Values estimated by a neural network for real and hypothetical materials (not calculations):

With ML-r2SCAN, we obtain for amorphous SiO2/HfO2 with an oxide layer of 50% Lu and 50% W (remark: a learned potential made the glass; this method failed a lab check; the HfO2 is largely crystalline) a threshold voltage shift of -0.099 V.

With ML-r2SCAN, we obtain for amorphous SiO2/HfO2 with a mixed-oxide dipole layer (75% U, 25% Nb) (remark: a learned potential made the glass; this method failed a lab check; the HfO2 is largely crystalline) a threshold voltage shift of -0.248 V.

With ML-r2SCAN, we obtain for amorphous SiO2/HfO2 with a mixed-oxide dipole layer (50% Lu, 50% Tl) (remark: a learned potential made the glass; this method failed a lab check; the HfO2 is largely crystalline) a threshold voltage shift of -0.742 V.

With ML-r2SCAN, we obtain for an amorphous SiO2/HfO2 stack with an oxide layer whose cations are 50% phosphorus and 50% vanadium at a combined areal density of 10.9×10¹⁴ cm⁻² (remark: a learned potential made the glass; this method failed a lab check; the HfO2 is largely crystalline) a threshold voltage shift of -0.387 V.

Calculations on amorphous SiO2/HfO2 with an oxide layer of 75% Zr and 25% La with ML-r2SCAN (remark: a learned potential made the glass; this method failed a lab check; the HfO2 is largely crystalline) yield a threshold voltage shift of -0.257 V.

With ML-r2SCAN, we obtain for amorphous SiO2/HfO2 with an oxide layer of 75% Ti and 25% Li (remark: a learned potential made the glass; this method failed a lab check; the HfO2 is largely crystalline) a threshold voltage shift of -0.415 V.

With ML-r2SCAN, we obtain for amorphous SiO2/HfO2 with a mixed-oxide dipole layer (75% Mo, 25% Cs) (remark: a learned potential made the glass; this method failed a lab check; the HfO2 is largely crystalline) a threshold voltage shift of -0.918 V.

With ML-r2SCAN, we obtain for amorphous SiO2/HfO2 with a mixed-oxide dipole layer (50% Be, 50% Sr) (remark: a learned potential made the glass; this method failed a lab check; the HfO2 is largely crystalline) a threshold voltage shift of -0.661 V.

With ML-r2SCAN, we obtain for amorphous SiO2/HfO2 with a mixed-oxide dipole layer (50% B, 50% Be) (remark: a learned potential made the glass; this method failed a lab check; the HfO2 is largely crystalline) a threshold voltage shift of 0.005 V.

Calculations on amorphous SiO2/HfO2 with an oxide layer of 50% Ba and 50% Ga with ML-r2SCAN (remark: a learned potential made the glass; this method failed a lab check; the HfO2 is largely crystalline) yield a threshold voltage shift of -0.747 V.

Calculations on amorphous SiO2/HfO2 with a mixed-oxide dipole layer (50% In, 50% Ta) with ML-r2SCAN (remark: a learned potential made the glass; this method failed a lab check; the HfO2 is largely crystalline) yield a threshold voltage shift of -0.124 V.

With ML-r2SCAN, we obtain for amorphous SiO2/HfO2 with a mixed-oxide dipole layer (75% Mg, 25% Ta) (remark: a learned potential made the glass; this method failed a lab check; the HfO2 is largely crystalline) a threshold voltage shift of -0.256 V.

Calculations on amorphous SiO2/HfO2 with a mixed-oxide dipole layer (75% Sc, 25% In) with ML-r2SCAN (remark: a learned potential made the glass; this method failed a lab check; the HfO2 is largely crystalline) yield a threshold voltage shift of -0.115 V.

With ML-r2SCAN, we obtain for amorphous SiO2/HfO2 with a mixed-oxide dipole layer (75% Na, 25% Nd) (remark: a learned potential made the glass; this method failed a lab check; the HfO2 is largely crystalline) a threshold voltage shift of -1.378 V.

Calculations on amorphous SiO2/HfO2 with a mixed-oxide dipole layer (75% Ag, 25% In) with ML-r2SCAN (remark: a learned potential made the glass; this method failed a lab check; the HfO2 is largely crystalline) yield a threshold voltage shift of -0.812 V.

Calculations on amorphous SiO2/HfO2 with a mixed-oxide dipole layer (75% Sn, 25% Gd) with ML-r2SCAN (remark: a learned potential made the glass; this method failed a lab check; the HfO2 is largely crystalline) yield a threshold voltage shift of -0.120 V.